Surrogate-model predictions

[ML-HSE06] Ge, Li_i-P_Ge associate: binding energy (positive if they attract) (between neutral defects) = 0.02 eV
[estimated HSE06] 3C-SiC (F-43m), interstitial Co next to interstitial N: binding energy (positive if they attract) (between neutral defects) = 2.06 eV